To the reader: each result here is what a machine-learned model estimates the named functional would give, not a calculation or measurement. Some random noise has been added.

Note that the ML-predicted r2SCAN bulk-to-interface transfer energy (dopant energy at the best interface site minus that in the semiconductor) for one N atom in an interstitial position at an interface site in the YGe/SiGe(110) stack (remark: an idealized interface) is about -2.8 eV.
Property: segregation energy per atom (most stable interface position minus a position inside the semiconductor); system: one C atom in an interstitial position at the interface between Al and Si(110) (remark: an idealized interface); ML-predicted r2SCAN value: -2.3 eV.
In the ML-predicted r2SCAN description of interstitial Zn at the boundary between Si(110) and a film of V3Pd (relaxed from COD 1523039) (remark: an idealized interface), the best-site segregation energy (interface minus semiconductor interior) is -2.16 eV.
The ML-predicted r2SCAN value of the segregation energy per atom (most stable interface position minus a position inside the semiconductor) for CaGe (CrB type) on SiGe(001) with the H interstitial at the interface (remark: an idealized interface) is about -1.5 eV.
Here the interface segregation energy (referenced to the dopant inside the semiconductor, negative if the best interface site attracts it) for one Ru atom in an interstitial position at the interface of Si(001) with an overlayer of BaSi6 (remark: an idealized interface) is given by ML-predicted r2SCAN as -1.2 eV.
The short answer is that the ML-predicted r2SCAN interface segregation energy (lowest-energy interface site minus semiconductor bulk site) for the Fe_i defect where Li meets SiGe(110) (remark: an idealized interface) is -0.98 eV.
With exchange and correlation described by ML-predicted r2SCAN, the best-site segregation energy for S on a host lattice site at the interface that Ge(001) forms with VRh3 (remark: an idealized interface) is -2.4 eV.
As for the Cu interstitial at the Ge(001) face beneath a layer of amorphous Sc0.9Si0.1O1.55 (remark: an idealized interface; a learned potential made the glass), the segregation energy with ML-predicted r2SCAN comes out at -1.7 eV.
